Rough figures, taken from calculations and perturbed at random

We ran approximate HSE06 on strontium replacing a hafnium atom beside calcium at a hafnium site in monoclinic HfO2 (remark: the host may rearrange around Ca_Hf–Sr_Hf(-1); the host may rearrange around Ca_Hf–Sr_Hf(-2)) and found that its ε(-1/-2) above the valence band maximum is 0.7 eV.
When C on O's site next to Ga on Al's site in α-Al2O3 in R-3c is calculated with approximate HSE06 (remark: C_O–Ga_Al(+6) may not be converged; C_O(+6) may not be converged), the binding energy associated with C_O(+6) + Ga_Al(0) → C_O–Ga_Al(+6) is -0.22 eV.
When Si on Ga's site next to Zn on Ga's site in wurtzite GaN in P63mc is calculated with approximate HSE06, the binding energy with pair and constituents neutral is 4.03 eV.
We ran approximate HSE06 on the first-neighbour pair formed by an empty C lattice site and a single S atom replacing C in 4H-SiC and found that its E_B (neutral) is 2.81 eV.
When a nearest-neighbor pair of Ta in place of one Zr atom and C substituting for O in monoclinic ZrO2 is calculated with approximate HSE06 (remark: at or just beyond a band edge in HSE06), the -1/-2 level below the conduction band minimum is 0.02 eV.